Rough figures, taken from calculations and perturbed at random

According to approximate HSE06, a nearest-neighbor pair of P on the C site and a Mg atom occupying a Si site in 4H-SiC has an energy of the 0/-1 transition above the valence band top of 1.25 eV. At the approximate HSE06 level, Sr on Hf's site next to Ta on Hf's site in Hf0.5Zr0.5O2 in hafnia's polar orthorhombic form, with Hf and Zr in alternate (001) planes (remark: some electrons of Sr_Hf–Ta_Hf(-5) may be the host's own; Sr_Hf–Ta_Hf(-5) may not be converged; Sr_Hf–Ta_Hf(-6) can rearrange into a lower defect; some electrons of Sr_Hf–Ta_Hf(-6) may be the host's own; Sr_Hf–Ta_Hf(-6) may not be converged) shows a transition level above valence band (-5/-6) of 5.23 eV.